Within ML-r2SCAN+rVV10, As37Pb16Sn47 metallic glass (remark: a learned potential made the glass) is found to have a formation energy E_f of 0.01 eV/atom.

amorphous Zr68Si26P6 oxide was studied in ML-r2SCAN+rVV10 (remark: a learned potential made the glass), where its formation energy E_f equals -3.39 eV/atom.

Within ML-r2SCAN+rVV10, a-Ge8S16Sb24Se52 (remark: a learned potential made the glass) is found to have a formation energy E_f of -0.15 eV/atom.

Within ML-r2SCAN meta-GGA, Ca33Mg48Zr19 metallic glass (remark: a learned potential made the glass) is found to have a formation energy E_f of 0.10 eV/atom.

B32Co7Fe42Hf19 metallic glass was studied in ML-r2SCAN meta-GGA (remark: a learned potential made the glass), where its formation energy E_f equals -0.16 eV/atom.

Within ML-r2SCAN+rVV10, amorphous titanium hafnium zirconium silicon oxide (Hf/(Ti+Hf+Zr+Si) = 0.21, Zr/(Ti+Hf+Zr+Si) = 0.11, Si/(Ti+Hf+Zr+Si) = 0.05) (remark: a learned potential made the glass) is found to have a formation energy E_f of -3.42 eV/atom.

Within ML-r2SCAN+rVV10, a-Si0.66Al0.31B0.03OxNy (N/(N+O) = 0.58) (remark: a learned potential made the glass) is found to have a formation energy E_f of -1.86 eV/atom.

Within ML-r2SCAN meta-GGA, Ir29Pt18W53 metallic glass (remark: a learned potential made the glass) is found to have a formation energy E_f of 0.07 eV/atom.

Within ML-r2SCAN+rVV10, amorphous Zn85Ca15 oxynitride with 5% N (remark: a learned potential made the glass) is found to have a formation energy E_f of -1.71 eV/atom.

amorphous In46Si34Ge20 oxide was studied in ML-r2SCAN+rVV10 (remark: a learned potential made the glass), where its formation energy E_f equals -2.18 eV/atom.

a-Ag18Se52W30 was studied in ML-r2SCAN+rVV10 (remark: a learned potential made the glass), where its formation energy E_f equals -0.20 eV/atom.

Within ML-r2SCAN meta-GGA, B13Co81Fe6 metallic glass (remark: a learned potential made the glass) is found to have a formation energy E_f of 0.06 eV/atom.

Within ML-r2SCAN+rVV10, amorphous C66Si27B7 at 2.548 g/cm³ (remark: a learned potential made the glass) is found to have a formation energy E_f of 0.46 eV/atom.

Within ML-r2SCAN+rVV10, amorphous Ge25S75 (remark: a learned potential made the glass) is found to have a formation energy E_f of -0.19 eV/atom.

Within ML-r2SCAN+rVV10, a-Sn0.54Ga0.29In0.17O1.77 (remark: a learned potential made the glass) is found to have a formation energy E_f of -1.82 eV/atom.

amorphous Sn52W26Zn22 oxide was studied in ML-r2SCAN+rVV10 (remark: a learned potential made the glass), where its formation energy E_f equals -1.88 eV/atom.

Within ML-r2SCAN+rVV10, a-Ti0.68Al0.32OxNy (N/(N+O) = 0.52) (remark: a learned potential made the glass) is found to have a formation energy E_f of -2.31 eV/atom.

a-In0.33Hf0.3Zn0.25Na0.12O1.405 was studied in ML-r2SCAN+rVV10 (remark: a learned potential made the glass), where its formation energy E_f equals -2.45 eV/atom.

a-S67Sb21Se12 was studied in ML-r2SCAN+rVV10 (remark: a learned potential made the glass), where its formation energy E_f equals -0.02 eV/atom.

Within ML-r2SCAN+rVV10, a-Hf0.54Al0.46OxNy (N/(N+O) = 0.5) (remark: a learned potential made the glass) is found to have a formation energy E_f of -2.48 eV/atom.

Cu68Si32 metallic glass (2.266 g/cm3) was studied in ML-r2SCAN+rVV10 (remark: a learned potential made the glass), where its formation energy E_f equals 0.17 eV/atom.

Within ML-r2SCAN+rVV10, amorphous Ta61Zn23Ti16 oxide (remark: a learned potential made the glass) is found to have a formation energy E_f of -2.86 eV/atom.

Within ML-r2SCAN+rVV10, a-Hf0.55La0.45O1.775 (remark: a learned potential made the glass) is found to have a formation energy E_f of -3.77 eV/atom.

Within ML-r2SCAN+rVV10, amorphous La73Hf17Y10 oxynitride with 25% N (remark: a learned potential made the glass) is found to have a formation energy E_f of -3.12 eV/atom.